# Surrogate-model predictions for real and hypothetical materials

| Formula | Space group | Case | Theory | Remark | Result |
|---|---|---|---|---|---|
| orthorhombic PtGe (001)/orthorhombic K2Se3 (010) | - | - | ML-r²SCAN+rVV10 with HSE06 band edges | this method failed a lab check | n-type SBH 0.27 eV |
| CsK2Ca4SiP5 | Fm-3m | Cs–K exchange defect, charge: 0 | ML-r²SCAN+rVV10 | - | energy required to interchange two atoms on nearby lattice sites 0.39 eV |
| Sr2Rh2O7 | Fd-3m | - | ML-r²SCAN | - | plasma frequency ω_p 1.79 eV |
| cubic BaF2 (111) covered by hexagonal InGaO3 (0001) | - | - | ML-r²SCAN+rVV10 | this method failed a lab check | ideal work of separation 0.83 J m⁻² |
| NaZn2LaO4 | I-42m | oxygen-site ruthenium | ML-HSE | further charges may be stable | acceptor ionization energy (0/-1) 2.65 eV |
| SrGeAs2 | I-42d | (110) facet | ML-RPBE | - | CO adsorption energy (RPBE) -0.35 eV |
| TlCO2 | R-3 | - | ML-r²SCAN | - | static dielectric constant 13.2 |
| crystalline MoNb on amorphous HfSiO4 with 2 O/nm² between them | - | - | ML-r²SCAN | a learned potential made the glass | unrelaxed work of separation 1.70 J m⁻² |